In place of calculations or measurements, all entries below give a machine-learned model's estimate of what the named method would yield. Some random noise has been added.

This section concerns Ge occupying one Si site at the buried interface of PtGe-covered Si(001) (remark: an idealized interface), whose interface segregation energy in ML-predicted r2SCAN is 0.1 eV.
The entry for the S interstitial at the interface of SiGe(001) with an overlayer of Hf5Ge3 (remark: an idealized interface) records the ML-predicted r2SCAN interfacial dopant segregation energy as about -3.2 eV.
Note on Ga on a host lattice site at the interface between Ta3Sn and Si(110) (remark: an idealized interface): bulk-to-interface transfer energy (dopant energy at the best interface site minus that in the semiconductor) with ML-predicted r2SCAN is -0.9 eV.
Note on the Li_i defect at the interface of Ir2Si (Co2Si type) on Si(110) (remark: an idealized interface): bulk-to-interface segregation energy with ML-predicted r2SCAN is -0.74 eV.
With ML-predicted r2SCAN, the solute segregation energy (energy with the dopant at its preferred interface site less that with it in the semiconductor) for one In atom in place of a host Si atom at the junction of LaGe (relaxed from COD 7222537) and Si(111) (remark: an idealized interface) is -1.4 eV.
Checked the ML-predicted r2SCAN segregation energy per dopant atom for the Sn-on-Si substitution at the plane of contact between NiGa and SiGe(110) (remark: an idealized interface) and got -0.2 eV.
The predicted dopant segregation energy (positive if the dopant prefers the semiconductor interior to every interface site) for a substitutional Bi atom in the interfacial region of Yb3Si5/Ge(001) (remark: an idealized interface), using ML-predicted r2SCAN, is -1.2 eV.
Within ML-predicted r2SCAN, the segregation energy (final minus initial energy as the dopant leaves the semiconductor interior for the best interface site) for Pt at an interstitial site at the interface of SiGe(110) with an overlayer of ScGa (remark: an idealized interface) comes to -2.4 eV.
Next is the Cl interstitial at the interface between Os and Si(110) (remark: an idealized interface), where ML-predicted r2SCAN puts the bulk-to-interface transfer energy (dopant energy at the best interface site minus that in the semiconductor) at -1.6 eV.
Based on ML-predicted r2SCAN, the segregation energy (energy change on moving the dopant from inside the semiconductor to its most stable interface site) for the amorphous HfSiO4/Si(001) heterointerface hosting Sn on a host lattice site (remark: an idealized interface; a learned potential made the glass) is estimated at 0.0 eV.
ML-predicted r2SCAN puts the best-site segregation energy for one Cl atom in an interstitial position at an interface site in the Zr2Si/Si(111) stack (remark: an idealized interface) at -2.41 eV.
For the dopant segregation energy for the Sc interstitial at the Ni3Ge/Ge(110) interface (remark: an idealized interface), the ML-predicted r2SCAN value is -2.50 eV.
Modelling substitutional P on the Si site at the Rh/Si(111) interface (remark: an idealized interface) with ML-predicted r2SCAN, one finds that the best-site segregation energy (interface minus semiconductor interior) is about -0.9 eV.
The predicted interfacial segregation energy for the ScB12/Ge(110) interface with a substitutional Al atom (remark: an idealized interface), using ML-predicted r2SCAN, is -0.1 eV.
Method: ML-predicted r2SCAN; property: interface segregation energy; structure: one Fe atom in an interstitial position at an interface site in the Nb/Ge(001) stack (remark: an idealized interface); value: -2.9 eV.
Question: For an interstitial Ag atom at the plane of contact between Ga and Si(110) (remark: an idealized interface), what is the solute segregation energy (energy with the dopant at its preferred interface site less that with it in the semiconductor) in ML-predicted r2SCAN? Answer: -2.6 eV.
The ML-predicted r2SCAN result for the segregation energy (minimum dopant energy over interface sites minus its energy within the semiconductor) of Gd5Si3 on Si(111) with the Ga_Si substitutional defect at the interface (remark: an idealized interface) is -0.6 eV.
For an interstitial Fe atom located at the Si(111)/Cr boundary (remark: an idealized interface), the interface segregation energy at the ML-predicted r2SCAN level of theory is -3.1 eV.
